Machine-learning estimates for materials that may not exist (not first-principles results)

amorphous SiO2/HfO2 with an oxide layer of 50% Pb and 50% Y; ML-r2SCAN (remark: a learned potential made the glass; this method failed a lab check; the HfO2 is largely crystalline); threshold voltage shift ΔVth: -0.692 V
a-SiO2/a-HfO2 (oxide layer: 75% Ti + 25% In); ML-r2SCAN (remark: a learned potential made the glass; this method failed a lab check; the HfO2 is largely crystalline); threshold voltage shift ΔVth: -0.088 V
a-SiO2/a-HfO2 (oxide layer: 75% Li + 25% Ce); ML-r2SCAN (remark: a learned potential made the glass; this method failed a lab check; the HfO2 is largely crystalline); threshold voltage shift ΔVth: -0.840 V
a-SiO2/a-HfO2 (oxide layer: 50% Sc + 50% Tl); ML-r2SCAN (remark: a learned potential made the glass; this method failed a lab check; the HfO2 is largely crystalline); threshold voltage shift ΔVth: -0.715 V